Estimates, from a fitted model

# ML-estimated bulk modulus B [GPa]; ML-estimated θ_D [K]; ML-estimated highest Raman-active frequency [cm⁻¹]; ML-estimated thermal conductivity κ [W/(m K)]; ML-estimated enthalpy of formation [eV per atom]
CsAlH$_{4}$ (caesium aluminium hydride) is 9 189 1800 2.22 -0.31
Ag$_{7}$Pt is 130 237 180 253 -0.02
ScH2O2 is 57 518 3300 10.3 -2.26
MoV is 220 404 290 99 -0.12
hexagonal Mn$_{0.3}$Ir$_{0.7}$As$_{0.968}$ (P6$_{3}$/mmc) is 170 300 300 4.80 -0.42
Ti$_{3}$Al$_{1.1}$C$_{1.53}$Si$_{0.27}$ is 150 710 650 29.8 -0.79
Cl$_{2}$O$_{5}$Sr$_{3}$W is 51 267 890 1.45 -2.91
AsC$_{3}$Mo$_{5}$Re$_{2}$ is 320 443 590 13.4 -0.17
Cs$_{0.5}$K$_{0.5}$ is 2.4 54.1 130 30.6 -0.03
Ag3Te2Pt is 66 146 180 0.341 -0.17
AlCHf$_{3}$N is 190 429 630 17.5 -1.17
Na$_{0.98}$K$_{0.02}$I is 16 163 120 1.42 -1.50
EuNi$_{4}$Sb$_{12}$ is 80 248 230 8.2 -0.31
AgBi$_{3}$O$_{10}$V$_{2}$ is 66 272 870 1.14 -1.70
FHfLuW is 130 260 340 9.8 -1.26
Pd$_{2}$Zr is 150 239 190 17.7 -0.77
Br$_{2}$CoO$_{6}$ is 24 246 930 2.49 -0.27
Ti$_{0.99}$Nb$_{0.01}$C$_{0.98}$ is 240 934 570 45.7 -0.97
Bi$_{6}$In$_{4}$Se$_{14}$Te$_{4}$Zn$_{3}$ is 33 174 210 0.53 -0.45
Te$_{0.89}$Mg$_{0.11}$As$_{2}$ is 42 221 250 1.23 -0.11
CuMoH2SO7 is 37 335 2500 1.67 -1.41
ZrNb2 is 140 201 230 16.2 -0.05
Bi$_{6}$HfO$_{8}$Se$_{3}$ is 74 222 540 0.95 -1.42
Al$_{2}$BaDy$_{2}$O$_{7}$ is 160 515 760 2.95 -3.66